Approximate values from a learned model for possibly hypothetical materials (not simulated directly)

Formula, Space group, Case, Functional, Remark, Result
Ac4Al4BaS16Zn3, P21/m, -, ML-r2SCAN+rVV10, without LO-TO splitting, highest phonon wavenumber at q = 0 (without LO–TO splitting) 506 1/cm
Pb(111)/rock salt-type TaN(110), -, -, ML-r2SCAN+rVV10, this method failed a lab check, interfacial work of separation 1.98 J/m²
AgNb0.5Sb0.5O3/PbTiO3 (substrate: Sr0.5Pb0.5SnO3(001)), -, -, an ML model of a dielectric-dependent hybrid + spin-orbit coupling, this method failed a lab check, Ev(AgNb0.5Sb0.5O3) - Ev(PbTiO3) -0.66 eV
W0.45Y0.24Al0.22Ta0.09 metallic glass, -, -, ML-r2SCAN, a learned potential made the glass, ΔEf 0.19 eV/atom
C16H15BrCl3HgO2, P-1, -, ML-r2SCAN+rVV10, -, predicted energy gap 2.39 eV
TaMoW2N2, Pca21, -, ML-r2SCAN, -, incompressibility 346 GPa
a-Si0.76Bi0.24O1.88, -, -, ML-r2SCAN+rVV10, a learned potential made the glass, ΔEf -2.64 eV/atom
Y3Ag3TeS8, R-3m, "Te on Ag's site, in the growth that favours it most", ML-r2SCAN with HSE06 band edges, further charges may be stable, E_form (EF at midgap) 1.05 eV
DyAg7Ga5, Imm2, -, ML-r2SCAN, -, G 33.1 GPa
R-3c Al2O3(01-12) on Ia-3 In2O3(100), -, -, ML-r2SCAN+rVV10 with HSE06 band edges, -, Ev(Al2O3) - Ev(In2O3) -0.60 eV
amorphous W54La46 oxide, -, -, ML-r2SCAN, a learned potential made the glass, ε(0) 14.9
BiK3S3, P213, "neutral S vacancy, μ_S at the S-rich limit", ML-r2SCAN+rVV10, -, defect formation energy 2.46 eV